Surrogate-model predictions

formula & functional & work of separation [J/m²] \\
\hline
film of Os(0001) on Sc$_{5}$Ge$_{3}$(0001) & estimated r2SCAN+rVV10 & 3.34 \\
film of YRh$_{2}$(110) on IrO$_{2}$(110) & estimated r2SCAN+rVV10 & 3.71 \\
film of K(111) on LaSn$_{3}$(111) & estimated r2SCAN+rVV10 & 0.7 \\
F-43m NbFeSb(110) on Pn-3m Cu2O(110) & estimated r2SCAN+rVV10 & 2.31 \\